Properties predicted by machine learning for materials that may not exist.

1. non-crystalline BO$_{1.39}$N$_{0.07}$: ML-r2SCAN (remark: a learned potential made the glass) static dielectric constant 3.7
2. non-crystalline TeO$_{2}$-doped BaO (8 mol% TeO$_{2}$): ML-r2SCAN (remark: a learned potential made the glass) static dielectric constant 17
3. non-crystalline S$_{40}$Al$_{24}$Sb$_{23}$Se$_{13}$: ML-r2SCAN (remark: a learned potential made the glass) static dielectric constant 15
4. non-crystalline La$_{2}$O$_{3}$/ZrO$_{2}$-doped SiO$_{2}$ (12.4 mol% La$_{2}$O$_{3}$ and 10.1 mol% ZrO$_{2}$): ML-r2SCAN (remark: a learned potential made the glass) static dielectric constant 9
5. non-crystalline TiO$_{2}$-HfO$_{2}$-PbO (27 mol% HfO$_{2}$ and 18 mol% PbO, balance TiO$_{2}$): ML-r2SCAN (remark: a learned potential made the glass) static dielectric constant 26
6. non-crystalline Ge$_{49}$Te$_{31}$Sb$_{20}$: ML-r2SCAN (remark: a learned potential made the glass) static dielectric constant 32
7. amorphous Si30Na27Se43: ML-r2SCAN (remark: a learned potential made the glass) static dielectric constant 9
8. amorphous Ti66Bi34 oxide: ML-r2SCAN (remark: a learned potential made the glass) static dielectric constant 32